Output of a DFT surrogate for known or invented materials (not first-principles results).

formula; functional; remark; interface separation energy [J/m2]
R-3 CaSnF6(01-12) on P-3m1 La2O3(0001); ML-r²SCAN+rVV10; this method failed a lab check; 0.84
Pm-3m LuPd(110) on Pbca ZnSb(010); ML-r²SCAN+rVV10; this method failed a lab check; 1.70
trigonal SrSb2O6(10-12) on a hexagonal AuSn(0001) substrate, fit 2; ML-r²SCAN+rVV10; this method failed a lab check; 1.13
zinc-blende BeTe(110) on a tetragonal AgAlSe2(101) substrate; ML-r²SCAN+rVV10; this method failed a lab check; 0.43
cubic MgS(100) on a cubic CoAl(110) substrate, fit 2; ML-r²SCAN+rVV10; this method failed a lab check; 1.14
Pnma CaSnO3(001) on Im-3m Ta(110); ML-r²SCAN+rVV10; this method failed a lab check; 4.11
orthorhombic PbBr2(001) on an A15 Nb3Au(100) substrate, fit 2; ML-r²SCAN+rVV10; this method failed a lab check; 1.54
anti-Ruddlesden-Popper Ca4P2O(001) on a trigonal CaZn2P2(10-11) substrate; ML-r²SCAN+rVV10; this method failed a lab check; 0.96
hexagonal PdTe(10-10) on a half-Heusler LiAlGe(110) substrate; ML-r²SCAN+rVV10; this method failed a lab check; 1.22
cubic MgPd(110) on a hexagonal AlN(10-10) substrate; ML-r²SCAN+rVV10; this method failed a lab check; 1.96
monoclinic TaAs2(20-1) on a δ-NbN(100) substrate; ML-r²SCAN+rVV10; this method failed a lab check; 1.80
orthorhombic PtGe2(010) on a cubic CdSe(110) substrate; ML-r²SCAN+rVV10; this method failed a lab check; 0.89
Fm-3m TiN(100) on R-3m Ba2NF(0001); ML-r²SCAN+rVV10; this method failed a lab check; 0.70
rock-salt KF(100) on a tetragonal SnO2(110) substrate; ML-r²SCAN+rVV10; this method failed a lab check; 0.72
body-centered tetragonal In(110) on a cubic PbS(100) substrate; ML-r²SCAN+rVV10; this method failed a lab check; 0.57
cubic Ca3BiN(110) on a cubic PbSe(100) substrate; ML-r²SCAN+rVV10; this method failed a lab check; 0.71
tetragonal TaAs(001) on a hexagonal MoSe2(0001) substrate; ML-r²SCAN+rVV10; this method failed a lab check; 1.80
Cmcm ZrSi(010) on P42/nmc ZrO2(100); ML-r²SCAN+rVV10; this method failed a lab check; 1.37
rock-salt KI(100) on a zinc-blende ZnTe(111)B substrate; ML-r²SCAN+rVV10; this method failed a lab check; 0.37
bcc Nb(111) on an orthorhombic Bi2S3(100) substrate; ML-r²SCAN+rVV10; this method failed a lab check; 3.16
Ibam SiS2(010) on Pm-3m Fe4N(100); ML-r²SCAN+rVV10; this method failed a lab check; 1.78
P-3m1 Ag2F(01-11) on I4/mmm Ba2SnO4(001); ML-r²SCAN+rVV10; this method failed a lab check; 0.86
Cmcm ZrGe2(010) on Pnma Ca3SiO(100); ML-r²SCAN+rVV10; this method failed a lab check; 1.53
cubic YB6(110) on a hexagonal WC(10-10) substrate; ML-r²SCAN+rVV10; this method failed a lab check; 3.43
antifluorite Na2O(111) on a cubic NaBr(100) substrate; ML-r²SCAN+rVV10; this method failed a lab check; 0.27
hexagonal Ti2AlC(0001) on a SiO2(101) [I-42d] substrate; ML-r²SCAN+rVV10; this method failed a lab check; 3.49
scheelite CaWO4(112) on a monoclinic HfSe3(001) substrate; ML-r²SCAN+rVV10; this method failed a lab check; 0.30
cubic CsAu(110) on a trigonal HfSe2(0001) substrate; ML-r²SCAN+rVV10; this method failed a lab check; 0.40
Pmc21 InGaN2(100) [wurtzite (11-20)] on I-42m Ag2BaGeS4(100); ML-r²SCAN+rVV10; this method failed a lab check; 1.00
tetragonal ZrO2(001) on an orthorhombic HfSi2(010) substrate, fit 2; ML-r²SCAN+rVV10; this method failed a lab check; 2.44
P63/mmc MnTe(10-10) on P4mm BaTiO3(100); ML-r²SCAN+rVV10; this method failed a lab check; 0.34
cubic GeTe(110) on a tetragonal Hf2Si(101) substrate; ML-r²SCAN+rVV10; this method failed a lab check; 2.35